Learned estimates of DFT results for materials that may not exist (not calculations).

C2/m Ga2O3(100) on P-42m AgIn5Se8(001) / ML-r2SCAN+rVV10 with HSE06 band edges / ΔEv (Ga₂O₃ relative to AgIn₅Se₈) -2.08 eV
K₂S(111) grown on AlAs(110) / ML-r2SCAN+rVV10 with HSE06 band edges / ΔEv (K₂S relative to AlAs) 0.97 eV